{"compound": "amorphous P42Si40Te18 oxide", "method": "ML-r²SCAN with HSE06's shift", "remark": "a learned potential made the glass; this method failed a lab check", "estimated optical band gap E_g from the Tauc plot [eV]": 4.35}